Neural-network predictions for possibly hypothetical materials (not first-principles results)

ML-r2SCAN+rVV10 run on MgAl2Se4(0001) on a CdCN2(01-12) substrate finished: interface dipole = -0.31 eV
ML-r2SCAN+rVV10 run on CoF2(100) on an InSe(0001) [P-6m2] substrate finished: shortest film–substrate distance = 3.08 Å